# A fitted model's guesses for possibly hypothetical materials (not simulated directly)

Calculations on triclinic Ba₂Al₂SiAg₂Se₇O (P1̄) with ML-r²SCAN+rVV10 yield an effective mass of a hole (m*_h) of 1.22 mₑ.